A fitted model's guesses for possibly hypothetical materials

With ML-r2SCAN shifted to the HSE06 gap, we obtain for HfIn₄Mo₆S₁₁ in C2 a refractive index extrapolated to infinite wavelength of 3.57.
Calculations on Ag₄Ni₃Sn₂ in C2/m with ML-DFT-r2SCAN yield an Im ε_inter at ħω = 0.75 eV of 34.6.
Calculations on neutral Vac_Zn in Mn₄Zn₂Pd in Fd3̄m (Zn-rich) with ML-DFT-r2SCAN yield a change in total magnetic moment of 0.33 μ_B.
With ML-DFT-r2SCAN, we obtain for Mn₃Mg₅ in P4̄n2 an energy advantage of parallel spin alignment over the best alternative arrangement of -56 meV per magnetic atom.